ML estimates for possibly hypothetical materials (not first-principles results)

amorphous NiFeCoSi (atomic ratio Ni:Fe:Co:Si = 33:28:19:20) by ML-r2SCAN (remark: a learned potential made the glass) -> formation energy -0.15 eV/atom
amorphous Ni88N12 by ML-r2SCAN (remark: a learned potential made the glass) -> formation energy 0.16 eV/atom
amorphous Ti43Hf27Al17Si13 oxide by ML-r²SCAN+rVV10 (remark: a learned potential made the glass) -> formation energy -3.35 eV/atom
amorphous Mo43Hf33Al24 oxide by ML-r²SCAN+rVV10 (remark: a learned potential made the glass) -> formation energy -2.93 eV/atom
amorphous Si22H78 at 2.019 g/cm³ by ML-r²SCAN+rVV10 (remark: a learned potential made the glass) -> formation energy -0.02 eV/atom
amorphous C62B20Si11N7 at 3.048 g/cm³ by ML-r²SCAN+rVV10 (remark: a learned potential made the glass) -> formation energy 0.35 eV/atom
amorphous GaSbTeSe (atomic ratio Ga:Sb:Te:Se = 13:17:67:3) by ML-r²SCAN+rVV10 (remark: a learned potential made the glass) -> formation energy -0.08 eV/atom
amorphous Si$_{21.9}$Ba$_{17.2}$O$_{60.9}$ by ML-r²SCAN+rVV10 (remark: a learned potential made the glass) -> formation energy -3.17 eV/atom
amorphous Al–Si–O–N (32.6 at.% Al, 8.7 at.% Si, 44.1 at.% O and 14.7 at.% N) by ML-r²SCAN+rVV10 (remark: a learned potential made the glass) -> formation energy -2.65 eV/atom
amorphous B:H (61 at.% B and 39 at.% H, mass density 1.688 g cm⁻³) by ML-r²SCAN+rVV10 (remark: a learned potential made the glass) -> formation energy 0.06 eV/atom
amorphous Sn78Ga13Si9 oxide by ML-r²SCAN+rVV10 (remark: a learned potential made the glass) -> formation energy -1.86 eV/atom
amorphous Al17In8Te75 by ML-r²SCAN+rVV10 (remark: a learned potential made the glass) -> formation energy -0.18 eV/atom
amorphous Al$_{22.5}$Hf$_{13.3}$Ta$_{1.1}$O$_{63.1}$ by ML-r²SCAN+rVV10 (remark: a learned potential made the glass) -> formation energy -3.42 eV/atom
amorphous Si–Mg–O–N (31.3 at.% Si, 5.5 at.% Mg, 53 at.% O and 10.1 at.% N) by ML-r²SCAN+rVV10 (remark: a learned potential made the glass) -> formation energy -2.61 eV/atom
amorphous Bi55B34La11 oxide by ML-r²SCAN+rVV10 (remark: a learned potential made the glass) -> formation energy -2.01 eV/atom
amorphous FeB (atomic ratio Fe:B = 94:6) by ML-r2SCAN (remark: a learned potential made the glass) -> formation energy 0.11 eV/atom
amorphous Hf–Sc–Si–O–N (32.4 at.% Hf, 4.7 at.% Sc, 2.4 at.% Si, 27.8 at.% O and 32.6 at.% N) by ML-r²SCAN+rVV10 (remark: a learned potential made the glass) -> formation energy -2.59 eV/atom
amorphous Lu$_{23.1}$K$_{14.8}$Na$_{4.6}$P$_{3.7}$O$_{53.7}$ by ML-r²SCAN+rVV10 (remark: a learned potential made the glass) -> formation energy -3.09 eV/atom
amorphous B62P20Zr9Hf9 oxide by ML-r²SCAN+rVV10 (remark: a learned potential made the glass) -> formation energy -2.71 eV/atom
amorphous Sn–Al–P–O–N (29 at.% Sn, 9.4 at.% Al, 2.5 at.% P, 20.7 at.% O and 38.4 at.% N) by ML-r²SCAN+rVV10 (remark: a learned potential made the glass) -> formation energy -0.98 eV/atom
amorphous Si–Al–O–N (21 at.% Si, 17.2 at.% Al, 50.1 at.% O and 11.8 at.% N) by ML-r²SCAN+rVV10 (remark: a learned potential made the glass) -> formation energy -2.64 eV/atom
amorphous YBOH (atomic ratio Y:B:O:H = 5:72:7:16, mass density 2.341 g cm⁻³) by ML-r²SCAN+rVV10 (remark: a learned potential made the glass) -> formation energy -0.24 eV/atom
amorphous GaSbP (atomic ratio Ga:Sb:P = 24:55:21) by ML-r²SCAN+rVV10 (remark: a learned potential made the glass) -> formation energy 0.00 eV/atom
amorphous Ti$_{17.3}$La$_{17.3}$Ta$_{1.4}$O$_{64}$ by ML-r²SCAN+rVV10 (remark: a learned potential made the glass) -> formation energy -3.60 eV/atom
amorphous Al$_{17.5}$Ti$_{13.4}$La$_{6.3}$O$_{62.7}$ by ML-r²SCAN+rVV10 (remark: a learned potential made the glass) -> formation energy -3.38 eV/atom
amorphous FeZrSiB (atomic ratio Fe:Zr:Si:B = 55:14:25:6) by ML-r2SCAN (remark: a learned potential made the glass) -> formation energy -0.19 eV/atom
amorphous SiB:H (74 at.% Si, 8 at.% B and 18 at.% H, mass density 2.244 g cm⁻³) by ML-r²SCAN+rVV10 (remark: a learned potential made the glass) -> formation energy 0.26 eV/atom
amorphous Al–B–Si–O–N (28.7 at.% Al, 8.2 at.% B, 4.1 at.% Si, 49.5 at.% O and 9.4 at.% N) by ML-r²SCAN+rVV10 (remark: a learned potential made the glass) -> formation energy -2.72 eV/atom
amorphous La–Ge–O–N (41.3 at.% La, 3.1 at.% Ge, 30.6 at.% O and 25 at.% N) by ML-r²SCAN+rVV10 (remark: a learned potential made the glass) -> formation energy -2.51 eV/atom
amorphous SbTeSe (atomic ratio Sb:Te:Se = 4:45:51) by ML-r²SCAN+rVV10 (remark: a learned potential made the glass) -> formation energy 0.09 eV/atom
amorphous LaNS (atomic ratio La:N:S = 51:42:7, mass density 2.577 g cm⁻³) by ML-r²SCAN+rVV10 (remark: a learned potential made the glass) -> formation energy -1.55 eV/atom
amorphous Ti$_{25.5}$Y$_{9.4}$O$_{65.1}$ by ML-r²SCAN+rVV10 (remark: a learned potential made the glass) -> formation energy -3.50 eV/atom